Approximate values from a learned model for materials that may not exist (not simulated directly).

ML-r²SCAN predicts that Al₂HgSiO₆ (space group C2) has a hole effective mass of 3.3 mₑ.

an ML model of a calculation of effective masses (r²SCAN on HSE06's structure, without spin-orbit coupling) gives Mg₂OCl₂ (space group C2/m) a mean hole effective mass mh* of 3.8 mₑ.

ML-r²SCAN+rVV10 gives FrSeO₂F (space group P2₁/m) a hole effective mass of 2.36 mₑ.

ML-r²SCAN+rVV10 predicts that C4H6N2O4 (space group P-1) has a hole effective mass of 5.7 mₑ.

ML-r²SCAN+rVV10 predicts that InY₂Cl₇ (space group Pnma) has a hole effective mass of 3.5 mₑ.

ML-HSE06 with spin-orbit coupling where it matters, averaged at 300 K, over all directions gives AuRb₂AsS₄ (space group P2₁/m) an average effective mass of holes with the HSE06 hybrid functional of 0.97 mₑ.

ML-r²SCAN gives PbRb₆F₈ (space group R-3) a hole effective mass of 22.8 mₑ.

ML-r²SCAN+rVV10 gives AgCs₆Cl₅ (space group C2/m) a hole effective mass of 13.4 mₑ.

ML-r²SCAN+rVV10, without spin-orbit coupling, averaged at 300 K, over all directions predicts that U₂KS₆ (space group R32) has a mean hole effective mass mh* of 3.8 mₑ.

ML-r²SCAN+U predicts that TaCoNaO₄ (space group Cmcm) has a hole effective mass of 5.2 mₑ.

ML-r²SCAN gives AuGe₁₂Si₁₆P₃ (space group P1) a hole effective mass of 0.42 mₑ.

ML-r²SCAN predicts that čejkaite (Na₄UO₁₁C₃) (space group Cc) has a hole effective mass of 19.2 mₑ.

ML-r²SCAN+rVV10 predicts that TlGeBr₃ (space group Pnma) has a hole effective mass of 0.84 mₑ.

ML-r²SCAN predicts that ScGeNbO6 (space group P21) has a hole effective mass of 3.03 mₑ.

ML-r²SCAN+rVV10 predicts that NbBr₂Cl₂ (space group Immm) has a hole effective mass of 11.7 mₑ.

ML-r²SCAN+rVV10 gives NaCsSi₆As₆ (space group P2₁/m) a hole effective mass of 0.88 mₑ.

ML-r²SCAN predicts that Cu₂K₄Na₂O₅ (space group C2/m) has a hole effective mass of 13.3 mₑ.

ML-r²SCAN+rVV10 predicts that Ag₂NaRbBr₄ (space group I222) has a hole effective mass of 0.66 mₑ.

ML-r²SCAN+U predicts that BaFeZrNbO7 (space group Cc) has a hole effective mass of 5.6 mₑ.

ML-r²SCAN gives ZrGaCuS₃ (space group Cmcm) a hole effective mass of 0.62 mₑ.

ML-r²SCAN gives LiNbO3 (space group P41212) a hole effective mass of 5.0 mₑ.

ML-r²SCAN+rVV10 gives double perovskite BiNaCs₂Br₆ a hole effective mass of 1.90 mₑ.

ML-r²SCAN+rVV10 gives ZnRb₄N₂ (space group R-3m) a hole effective mass of 3.4 mₑ.

ML-r²SCAN predicts that IrCrBaO₆ (space group P-31c) has a hole effective mass of 3.3 mₑ.